Compound; Space group; Case; Functional; Result
orthorhombic PbHf2O5; Pmmn, No. 59; -; ML-r2SCAN meta-GGA; valence band DOS mass 2.26 m₀
Cu6TaVTe8; C2/c; -; ML-r2SCAN shifted to the HSE06 gap with spin–orbit coupling; refractive-index anisotropy at 589 nm 0.168
orthorhombic Sc2S3(001)/cubic Cu3VS4(110); -; -; ML-r2SCAN+rVV10; smallest cross-interface atomic separation 2.22 angstrom
Ga2TeS2; R3m; at 300 K; ML-r2SCAN+rVV10; 90% thermal conductivity accumulation frequency 80 cm-1